compound	symmetry	method	effective mass of electrons [m_0]
Ba3O8Ti3	P-1, no. 2	ML-r²SCAN+U	1.53
OPt2S2Se	Pna21, no. 33	ML-r²SCAN+rVV10	0.66
AgCuF3	R-3c	ML-r²SCAN+U	2.57
N2SrZr	I-42d, no. 122	ML-r2SCAN meta-GGA	0.59
B14H16MnN2O6	P21/c, no. 14	ML-r²SCAN+rVV10	10.0
Cl11PW4	P1, no. 1	ML-r²SCAN+U+rVV10	10.7
Li3S2Se2Ta	Cmm2, no. 35	ML-r²SCAN+rVV10	1.64
Ba2Ca2N2ClF	P-1	ML-r2SCAN meta-GGA	0.63
BiGaS3	Pcca, no. 54	ML-r²SCAN+rVV10	0.38
Br8CrCsSn2	P-1, no. 2	ML-r²SCAN+U+rVV10	6.5
Se3Te	P3121, no. 152	ML-r2SCAN meta-GGA	0.32
Bi3LaS6	P21/m, no. 11	ML-r²SCAN+rVV10	0.69